At the ML-r2SCAN level, monoclinic LiGdSi2N4 (#7) shows a high-frequency dielectric constant ε∞ (r2SCAN) of 4.98.

At the ML-r2SCAN level, monoclinic MnRh2Pt8 (#12) shows an unscreened plasma frequency of 3.58 eV.